Surrogate-model predictions

| crystal | symmetry | system | theory | remark | result |
|---|---|---|---|---|---|
| SiC | F-43m | vacancy-assisted Hf on C sites (with V_C) in the -1 charge state, 3C | estimated r2SCAN | - | migration energy 5.29 eV |
| monoclinic HfO2 | P21/c | Sc substituting for Hf next to interstitial Be | surrogate HSE06 | - | charge-conserving binding energy for Sc_Hf(0) + Be_i(+2) → Sc_Hf–Be_i(+2) 0.38 eV |
| theta-Al2O3 | - | complex of Br at an O site and a C atom occupying an Al site | estimated HSE06 | - | complex binding energy for total charge 0 2.14 eV |
| monoclinic ZrO2 | P21/c | F interstitial and Cl at an interstitial site side by side | estimated HSE06 | - | charge-neutral pair binding energy 1.85 eV |
| HfZrO4 | Pc | Al substituting for Hf adjacent to substitutional Ca on the Hf site, an ordered alloy | ML-predicted HSE06 | - | binding energy (positive if they attract) (Al_Hf(-1) + Ca_Hf(-2) → Al_Hf–Ca_Hf(-3)) -0.06 eV |
| monoclinic Ga2O3 | - | Ba on the Ga sublattice in the first coordination shell of the Ga interstitial | ML-predicted HSE06 | shallow levels aren't counted | transition level above valence band (+2/0) 4.04 eV |